Estimated by a model fitted to DFT

compound, space group, case, functional, remark, result
low quartz (silicon dioxide), -, germanium-iron pair (Ge_Si–Feᵢ), surrogate HSE, -, "binding energy of the complex (neutral defects, positive if bound) 0.49 eV"
ferroelectric orthorhombic hafnium dioxide, -, lithium-phosphorus pair (Li_Hf–P_Hf), surrogate HSE, shallow levels aren't counted, (0/+1) thermodynamic transition level below the conduction band edge 5.03 eV
diamond cubic Si, Fd-3m, C on Si's site next to interstitial Co, estimated HSE, shallow levels aren't counted, (0/+1) thermodynamic transition level above the valence band edge 0.9 eV
antiferrodistortive strontium titanium oxide, -, carbon-hydrogen pair (C_Ti–Hᵢ), ML-estimated HSE, -, "binding energy of the complex (EF = Ev + Eg/2, positive if bound) 0.78 eV"
zinc-blende indium(III) phosphide, -, lanthanum-titanium pair (La_In–Ti_In), surrogate HSE, -, "binding energy of the complex (neutral defects, positive if bound) 0.09 eV"
wurtzite aluminum nitride, P6₃mc, "V_Al-mediated Hf_Al diffusion, charge state -2", ML-r²SCAN, -, migration barrier 2.7 eV
zinc-blende GaAs, F-43m, Al on Ga's site next to O on As's site, surrogate HSE, -, "binding energy of the complex ((Al_Ga-O_As)′ formed from Al_Ga× + O_As′, positive if bound) 0.58 eV"
hexagonal lanthanum(III) oxide, P3̄m1, aluminum-carbon pair (Al_La–C_O), ML-predicted HSE, shallow levels aren't counted, (+4/+6) thermodynamic transition level above the valence band edge 2.39 eV